{"compound": "SbTiO3", "space_group": "R3", "method": "ML-r²SCAN+U and HSE06", "unsigned hydrostatic piezo coefficient d_h [pC/N]": 24.70}
{"compound": "S12H12BCl2N3O", "space_group": "P-1", "method": "ML-r²SCAN+rVV10 shifted to the HSE06 gap", "Δn (long-wavelength limit)": 0.244}
{"compound": "Hf2RbBr9", "space_group": "P2/c", "method": "ML-r²SCAN+rVV10", "highest long-wavelength LO phonon frequency ω_LO [cm-1]": 249}
{"compound": "AlCo4V", "space_group": "Cmmm", "method": "ML-DFT-r2SCAN", "resistivity–mean free path product along the worst axis [×10⁻¹⁶ Ω m²]": 25.3}
{"compound": "Sr10Al6Si13N30", "space_group": "P1", "method": "ML-r²SCAN shifted to the HSE06 gap", "Abbe coefficient": 32.5}
{"compound": "SnZn4La2Ge3", "space_group": "P-4m2", "method": "ML-DFT-r2SCAN", "Re(ε) at 633 nm": -1.7}
{"compound": "AuFeSi", "space_group": "P4/nmm", "method": "ML-DFT-r2SCAN", "density of states at the Fermi energy [per eV per atom]": 0.505}
{"compound": "EuKGe2O6", "space_group": "C2/c", "method": "ML-r²SCAN+U", "specific heat capacity at constant volume c_V (T = 298 K) [J g⁻¹ K⁻¹]": 0.447}
{"compound": "K2Te", "space_group": "Fm-3m", "system": "F on Te's site, in the growth that favours it most", "method": "ML-r²SCAN+rVV10 with HSE06 band edges", "remark": "further charges may be stable", "energy of formation for net charge 0 with the electron chemical potential at the VBM [eV]": 1.30}
{"compound": "Co6Ga2InTe3", "space_group": "Fmm2", "method": "ML-DFT-r2SCAN", "energy of the lowest non-ferromagnetic order relative to the ferromagnetic state [meV per magnetic atom]": -3}
{"compound": "Ca6ThO8", "space_group": "Fm-3m", "method": "ML-DFT-r2SCAN", "r2SCAN band gap without spin-orbit coupling [eV]": 4.48}
{"compound": "PtRh6Ni5", "space_group": "Cmmm", "method": "ML-DFT-r2SCAN", "width of the hyperbolic frequency range [eV]": 0.000}
{"compound": "PtCuCaO5", "space_group": "P-1", "method": "ML-DFT-r2SCAN", "mean-field ordering temperature [K]": 144}
{"compound": "Al6Si3RuC2", "space_group": "R-3m", "method": "ML-DFT-r2SCAN", "saturation magnetization [T]": 0.019}
{"compound": "lithium ytterbium sulfide", "space_group": "Ima2", "system": "at 300 K", "method": "ML-r²SCAN+rVV10", "median mean free path of heat-carrying phonons [nm]": 41}
{"compound": "P-3m1 SnS2(0001) deposited on Pcca BiGaO3(001)", "method": "ML-r²SCAN+rVV10", "interface dipole (ID) [eV]": -0.05}
{"compound": "interface of SiGe (Ge fraction 0.53125) with Si grown on Si0.03125Ge0.96875(001)", "method": "ML-HSE06 + spin-orbit coupling", "estimated E_g(Si) [eV]": 0.480}
{"compound": "GeSiS4", "space_group": "P2_1/c", "system": "sulfur antisite on the silicon site", "method": "ML-DFT-HSE06", "remark": "further charges may be stable", "E_CBM - E(+/0) [eV]": 2.39}
{"compound": "Pd4V6Zr", "space_group": "R-3m", "method": "ML-DFT-r2SCAN", "Curie–Weiss temperature [K]": -472}
{"compound": "Ba3BiP", "space_group": "Pnma", "method": "ML-r²SCAN shifted to the HSE06 gap + spin-orbit coupling", "optical birefringence at 589 nm": 0.246}
{"compound": "Pd2Mg2Sc", "space_group": "Cmmm", "method": "ML-DFT-r2SCAN", "abs. cross section per particle volume (small sphere in water, 700–1350 nm) [μm²/μm³]": 4.82}
{"compound": "Pna2_1 ZnCl2(110) covered by P-3m1 SiTe2(01-11)", "method": "ML-r²SCAN+rVV10 with HSE06 band edges", "remark": "this method failed a lab check", "hole injection barrier [eV]": 3.24}
{"compound": "Ba(S2)2F2", "space_group": "Pca21", "method": "ML-DFT-HSE06", "optical reflectivity at photon energies below E_g": 0.096}
{"compound": "Os5Ga2Si6", "space_group": "I4122", "method": "ML-r²SCAN+rVV10", "c-axis electron effective mass [mₑ]": 0.85}